Estimates, from a fitted model

# ML-estimated band gap E_g [eV]; ML-estimated bulk modulus K [GPa]; ML-estimated mean atomic volume [Å³/atom]; ML-estimated enthalpy of formation from the elements [eV/atom]; ML-estimated Debye temperature [K]
SiNF, 6.93 69 11.81 -2.20 640
Rb0.8Tl0.2SbSe2, 1.41 19.2 31.8 -0.65 150
HoV2InO8, 3.21 129 13.07 -2.69 400
Cs4Na3La4Sb5Se22, 1.67 21.0 31.6 -1.13 160
GeB2O3F2 (space group P31m, No. 157), 5.73 61 10.00 -2.48 500
NiCuC4N3.95O0.05, 2.64 37.2 16.58 0.30 250
O7Sb2Sn2, 3.32 95 13.80 -1.73 390
Na3.99Al1.01TeO6, 4.16 78 11.63 -2.15 490